## CsYF4 (Pnma, No. 62), (011) slab
ML-r²SCAN results
surface energy σ: 0.40 J/m²

## CuPuI6 (C2/m)
ML-r2SCAN+rVV10 results
predicted energy gap: 0.17 eV

## CoRh3Zn4 (Im-3m, No. 229)
ML-r²SCAN results
formation energy per atom: -0.34 eV per atom

## AlZnInPt4 (Fd-3m)
ML-r²SCAN results
predicted energy gap: 0.00 eV

## Ni5Ru (Pmmn, No. 59)
ML-r²SCAN results
shear elastic modulus: 97 GPa

## Ti15MnGa4Sn6Pt3 (C2/c, No. 15)
ML-r²SCAN results
formation energy per atom: -0.55 eV per atom

## fluorite-type PtIn2, (110) slab
ML-r²SCAN results
surface energy σ: 0.97 J/m²

## AlNiIr3Ru (P6_322, No. 182)
ML-r²SCAN results
shear elastic modulus: 136 GPa